Machine-learning estimates, not calculations

When In(101) in contact with Ta2Si(112) is calculated with ML-r2SCAN+rVV10 (remark: this method has passed no lab check, and failed one on pairs that react), the work of separation W_sep is 2.27 J m⁻².
We ran ML-r2SCAN+rVV10 on Pb(100) covered by NbIr(110) and found that its work of separation W_sep is 2.43 J m⁻².
When R-3m LiPb(10-11) on C2/c Y2GeO5(20-1) is calculated with ML-r2SCAN+rVV10 (remark: this method failed a lab check: work of separation), the work of separation W_sep is 0.99 J m⁻².
When FePt(001) covered by Ti5Te4(110) is calculated with ML-r2SCAN+rVV10, the work of separation W_sep is 2.18 J m⁻².
When KLaO2(10-14) covered by KHoS2(10-11) is calculated with ML-r2SCAN+rVV10, the work of separation W_sep is 0.51 J m⁻².
When Al(001) in contact with Li3PO4(010) is calculated with ML-r2SCAN+rVV10 (remark: this method failed a lab check: a work of adhesion's change between two substrates), the work of separation W_sep is 0.45 J m⁻².
We ran ML-r2SCAN+rVV10 on RbLaSe2(0001) covered by Na3P(0001) and found that its work of separation W_sep is 0.59 J m⁻².
We ran ML-r2SCAN+rVV10 on Zr3GeO8(101) covered by BP(110) and found that its work of separation W_sep is 1.6 J m⁻².